Estimated by a model fitted to DFT

Crystal & Method & Remark & Work of separation per unit area [J/m2] \\
\hline
Pm-3m NdCd(110) on R-3 Y6WO12(01-12) & ML-r²SCAN+rVV10 & this method failed a lab check: work of separation & 1.8 \\
Pm-3m Fe4N(100) on R-3m CdCl2(0001) & ML-r²SCAN+rVV10 & this method failed a lab check: work of separation & 0.7 \\